crystal, symmetry, functional, birefringence at 589 nm
CaSr2Br6, P4_2/mnm, ML-r2SCAN+rVV10 shifted to the HSE06 gap, 0.0229
ScTl2Na3O6, C2/m, ML-r2SCAN shifted to the HSE06 gap, 0.164
LiS(HNO4)2, Ibam, ML-r2SCAN+U shifted to the HSE06 gap, 0.177
InRbK2Br4, P2/m, ML-r2SCAN+rVV10 shifted to the HSE06 gap, 0.0091